Estimated by a model fitted to DFT

{"formula": "P41212 Ti5Si4(001) on I4/mcm W5Si3(100)", "xc": "ML-estimated r²SCAN+rVV10", "work of separation [J/m²]": 3.56}
{"formula": "NaLuS₂ (101̄4) (R3̄m) with a ZnSnAs₂ (110) (I4̄2d) overlayer", "xc": "ML-estimated r²SCAN+rVV10", "work of separation [J/m²]": 0.51}
{"formula": "Sn (100) (I4₁/amd) with an In (101) (I4/mmm) overlayer", "xc": "ML-estimated r²SCAN+rVV10", "work of separation [J/m²]": 1.04}
{"formula": "Na₂O (110) (Fm3̄m) with a GaN (112̄0) (P6₃mc) overlayer", "xc": "ML-estimated r²SCAN+rVV10", "work of separation [J/m²]": 1.07}
{"formula": "ScGe (111) (Cmcm) with a Pd₃S (001) (Cmcm) overlayer", "xc": "ML-estimated r²SCAN+rVV10", "work of separation [J/m²]": 2.65}
{"formula": "In (101) on B-ended YB₂ (0001) (aluminium diboride structure)", "xc": "ML-estimated r²SCAN+rVV10", "remark": "this method has passed no lab check, and failed one on pairs that react", "work of separation [J/m²]": 2.43}
{"formula": "BeSe (110) (F4̄3m) with a TaB₂ (101̄2) (P6/mmm) overlayer", "xc": "ML-estimated r²SCAN+rVV10", "remark": "this method failed a lab check: work of separation", "work of separation [J/m²]": 1.24}
{"formula": "I4/m Ti5Te4(110) on Immm V3B4(001)", "xc": "ML-estimated r²SCAN+rVV10", "work of separation [J/m²]": 2.36}
{"formula": "AlSb (110) (F4̄3m) with a HgPo (110) (Fm3̄m) overlayer", "xc": "ML-estimated r²SCAN+rVV10", "remark": "this method failed a lab check: work of separation", "work of separation [J/m²]": 1.11}
{"formula": "Ag (100) (Fm3̄m) with a ZrRh₃ (111) (Pm3̄m) overlayer", "xc": "ML-estimated r²SCAN+rVV10", "work of separation [J/m²]": 2.93}
{"formula": "InAs (110) (F4̄3m) with a Ti₅Te₄ (110) (I4/m) overlayer", "xc": "ML-estimated r²SCAN+rVV10", "remark": "this method failed a lab check: work of separation", "work of separation [J/m²]": 0.48}
{"formula": "SrMg₂Sb₂ (0001) (P3̄m1) with a PtSn₂ (111) (Fm3̄m) overlayer", "xc": "ML-estimated r²SCAN+rVV10", "remark": "this method failed a lab check: work of separation", "work of separation [J/m²]": 1.28}
{"formula": "P-31c Ti3O(10-10) on P-1 Ca2V2O7(100)", "xc": "ML-estimated r²SCAN+rVV10", "remark": "this method failed a lab check: work of separation", "work of separation [J/m²]": 3.14}
{"formula": "P-6m2 WC(10-10) on Pmn21 AgCu2PS4(010)", "xc": "ML-estimated r²SCAN+rVV10", "remark": "this method failed a lab check: work of separation", "work of separation [J/m²]": 1.13}
{"formula": "FeNi₃ (110) (Pm3̄m) with a TiN (100) (Fm3̄m) overlayer", "xc": "ML-estimated r²SCAN+rVV10", "work of separation [J/m²]": 2.57}
{"formula": "Pt (100) (Fm3̄m) with a Pd₃Te₂ (021) (Cmcm) overlayer", "xc": "ML-estimated r²SCAN+rVV10", "work of separation [J/m²]": 2.91}
{"formula": "P-43m Cu3TaSe4(110) on F-43m AlP(100)", "xc": "ML-estimated r²SCAN+rVV10", "work of separation [J/m²]": 0.82}
{"formula": "Ru₅Si₃ (010) (Pbam) with a Ti₆Ge₅ (010) (Ibam) overlayer", "xc": "ML-estimated r²SCAN+rVV10", "work of separation [J/m²]": 4.33}
{"formula": "B₆P (011̄2) (R3̄m) with a Hf₃Te₂ (001) (I4/mmm) overlayer", "xc": "ML-estimated r²SCAN+rVV10", "remark": "this method failed a lab check: work of separation", "work of separation [J/m²]": 0.58}
{"formula": "GaGeTe (0001) (R3̄m) with a SiO₂ (101̄0) (P3₂21) overlayer", "xc": "ML-estimated r²SCAN+rVV10", "work of separation [J/m²]": 0.38}
{"formula": "NdAlO₃ (101̄4) (R3̄c) with a Cu (110) (Fm3̄m) overlayer", "xc": "ML-estimated r²SCAN+rVV10", "remark": "this method failed a lab check: work of separation", "work of separation [J/m²]": 1.16}
{"formula": "FeNi (001) (P4/mmm) with a V₂C (110) (Pbcn) overlayer", "xc": "ML-estimated r²SCAN+rVV10", "work of separation [J/m²]": 4.44}
{"formula": "WC (112̄0) (P6̄m2) with a Sb (011̄5) (R3̄m) overlayer", "xc": "ML-estimated r²SCAN+rVV10", "work of separation [J/m²]": 2.16}
{"formula": "ZnAl₂Se₄ (100) (I4̄) with an Ir₂P (100) (Fm3̄m) overlayer", "xc": "ML-estimated r²SCAN+rVV10", "remark": "this method failed a lab check: work of separation", "work of separation [J/m²]": 1.71}